According to ML-r2SCAN, Ca$_{5}$Sn$_{3}$ (10-10) (No. 193) has a WF of 3.17 eV.
According to ML-r2SCAN with hybrid band edges, an a-Sc$_{0.7}$Al$_{0.3}$O$_{1.5}$/GaN gate stack (remark: a learned potential made the glass; this method failed a lab check) has a CBO (insulator minus the semiconductor) of 2.00 eV.
At the ML-r2SCAN with HSE06 band edges level, Cu$_\text{i}$ in beta-Cu$_{2}$As$_{2}$O$_{7}$ (remark: further charges may be stable) shows an ε(+/0) − E$_{v}$ of 3.06 eV.
According to ML-DD-RSH-CAM, Ga$_\text{S}$ in BaGa$_{2}$GeS$_{6}$ (No. 143) (remark: further charges may be stable) has an ε(0/-) − E$_{v}$ of 2.68 eV.